Estimates, from a fitted model

compound | ML-estimated energy gap [electron volts]
CsSn0.6Ge0.4Br3: 1.93
Eu3O6Se: 2.71
ZnCd2I6 [C2/m]: 3.45
AsIO8PbW2: 2.56
Nb2O6Se: 3.00
La3PtRbS7: 1.91
CuPt(CN)4: 3.37
CuBr1.8I0.2: 1.50
Ca2NbNdO6: 3.94
Ag2CaPd2S6Si: 1.65
H2NiO8Sn3: 3.17
AgIn0.9Sn0.1O2 [R-3m]: 2.99
AgHg2InTe4: 0.19
K0.1Cs0.9Zn4In5Te12: 1.57
In2NiO6Pb: 1.69
K2OSe9Te: 1.77